* Li4Mn3Sb2O10 (P-1): ML-r2SCAN+U (remark: without LO-TO splitting) highest zone-center phonon frequency 680 cm⁻¹
* SiLaTiOx glass (Si:La:Ti = 51:37:12): ML-r2SCAN+rVV10 (remark: a learned potential made the glass) formation energy -3.3 eV/atom